Surrogate-model predictions

According to estimated HSE06, the Li$_{\mathrm{i}}$–F$_{\mathrm{i}}$ complex in low quartz (SiO$_2$) has a binding energy (positive if they attract) (F_i(0) + Li_i(+1) → F_i–Li_i(+1)) of 0.21 eV.

According to ML-estimated HSE06, the Si$_{\mathrm{Sn}}$–F$_{\mathrm{O}}$ complex in rutile SnO$_2$ (remark: shallow levels aren't counted) has a transition level above valence band (+2/+1) of 0.11 eV.

According to ML-predicted HSE06, the Ga$_{\mathrm{Ti}}$–Ba$_{\mathrm{Ti}}$ complex in anatase (TiO$_2$) has a binding energy (positive if they attract) (Ba_Ti(-2) + Ga_Ti(-1) → Ba_Ti–Ga_Ti(-3)) of 0.06 eV.

According to ML-estimated HSE06, the Co$_{\mathrm{i}}$–F$_{\mathrm{N}}$ complex in wurtzite GaN [#186] (remark: shallow levels aren't counted) has a transition level above valence band (+4/+3) of 0.56 eV.

According to estimated r2SCAN, Ga$_{\mathrm{i}}$ diffusion in zinc-blende ZnSe (triply positive) has a migration barrier of 1.27 eV.

At the estimated HSE06 level, Ga on Al's site next to Ga on N's site in wurtzite AlN [P63mc] (remark: shallow levels aren't counted) shows a transition level above valence band (0/-1) of 3.52 eV.

According to ML-estimated HSE06, C on N's site next to interstitial Na in β-Si3N4 [P63/m] has a binding energy (positive if they attract) (between neutral defects) of 4.13 eV.

According to estimated HSE06, the Si$_{\mathrm{O}}$–In$_{\mathrm{Be}}$ complex in wurtzite BeO [#186] has a binding energy (positive if they attract) (between neutral defects) of 5.26 eV.

At the ML-predicted HSE06 level, Al on In's site next to La on In's site in zinc-blende InP [F-43m] shows a binding energy (positive if they attract) (between neutral defects) of 0.06 eV.

At the ML-HSE06 level, the V$_{\mathrm{Ga}}$–B$_{\mathrm{Ga}}$ complex in GaSb-I shows a binding energy (positive if they attract) (between neutral defects) of 0.08 eV.

According to ML-HSE06, B on Hf's site next to In on Hf's site in monoclinic HfO2 [P21/c] (remark: shallow levels aren't counted) has a transition level above valence band (-2/-3) of 5.44 eV.

According to ML-estimated HSE06, As migration by the vacancy mechanism in Sc2O3 [Ia-3] (bixbyite, on O's site, paired with a vacancy of O, charge -1) has a migration barrier of 3.2 eV.